Values estimated by a neural network for materials that may not exist (not calculations)

According to an ML model of the study of adsorption in HSE06+D4 (starting from r²SCAN's structures), the (0 0 1) surface plane of ZrAlAs [#139] has an E_ads(H) from HSE06+D4 of 0.00 eV. At the ML-RPBE level, the (2 1 3) surface plane of HfPdAl [#38] shows a H adsorption energy (RPBE) of -0.74 eV. According to an ML model of the study of adsorption in HSE06 (starting from r²SCAN's structures), the (1 1 0) surface plane of HfNbAg₂Ge₄ [#99] has a hybrid-DFT (HSE06) adsorption energy for *H of -0.47 eV. At the ML-r²SCAN level, the (0 0 1) surface plane of YScGa [#139] shows a r²SCAN ΔE_ads(O) of -2.26 eV.